Be₂Ni₄GeSi (P4/mmm, #123) was studied in ML-DFT (r2SCAN), where its direction-averaged coefficient of linear thermal expansion (CLTE) at 300 K equals 13 10⁻⁶/K.
Cu₄Fe₁₁La (P2₁/m, #11) was studied in ML-r2SCAN, quasi-harmonic to first order, where its α_V/3 at 300 K (r2SCAN) equals 13 10⁻⁶/K.
Within ML-r2SCAN, quasi-harmonic to first order, NaPdPaTe3 (Cmcm) is found to have an α_V/3 at 300 K (r2SCAN) of 22 10⁻⁶/K.
Within ML-r2SCAN, quasi-harmonic to first order, Rh3Si (Pm-3m) is found to have an α_V/3 at 300 K (r2SCAN) of 10 10⁻⁶/K.
Within ML-r2SCAN, quasi-harmonic to first order, InScO₃ (Pbcn, #60) is found to have an α_V/3 at 300 K (r2SCAN) of 6 10⁻⁶/K.
SnNi₂Y₅ (I4/mcm, #140) was studied in ML-DFT (r2SCAN), where its direction-averaged coefficient of linear thermal expansion (CLTE) at 300 K equals 13 10⁻⁶/K.
Cu₂YGe₂ (P4/nmm, #129) was studied in ML-r2SCAN, quasi-harmonic to first order, where its α_V/3 at 300 K (r2SCAN) equals 14 10⁻⁶/K.
Y10CrSiB6 (R3m) was studied in ML-DFT (r2SCAN), where its direction-averaged coefficient of linear thermal expansion (CLTE) at 300 K equals 10 10⁻⁶/K.